These calculated values have been blurred a little, so none is exact

wurtzite AlN [P63mc], nearest-neighbor pair of a nitrogen atom at an interstitial site and gallium in place of one aluminum atom | approximate HSE06 | +1/0 charge-state transition energy above the VBM 2.02 eV
monoclinic Ga2O3, first-neighbour pair formed by the Hf_Ga substitutional defect and an empty O lattice site | approximate HSE06 (remark: at or just beyond a band edge in HSE06) | E(+1/0) − E_VBM 4.15 eV
HfZrO4 [Pc], La on Hf's site next to Ta on Hf's site, an ordered alloy | approximate HSE06 (remark: some electrons of La_Hf–Ta_Hf(-3) may be the host's own; some electrons of La_Hf–Ta_Hf(-4) may be the host's own) | thermodynamic charge transition level (-3/-4) from the valence band 5.19 eV
bixbyite Y2O3, N at a site normally held by O in the first coordination shell of one Al atom in place of a host Y atom | approximate HSE06 | +3/+2 level relative to the VBM 1.71 eV
α-Al2O3, interstitial O next to substitutional Ge on the Al site | approximate HSE06 | +2/+1 ionization level above the VBM 1.12 eV
2H-MoS2 [P63/mmc], complex of rhenium substituting for molybdenum and interstitial hydrogen | approximate HSE06 | +2/0 level relative to the VBM 0.18 eV
4H-SiC, complex formed by H in an interstitial position and a vanadium atom occupying a Si lattice site | approximate HSE06 | charge-state transition level (2+/+) referenced to the VBM 0.93 eV
orthorhombic Si2N2O, B on Si's site next to N on O's site | approximate HSE06 | transition level for -1/-2 relative to the VBM 3.65 eV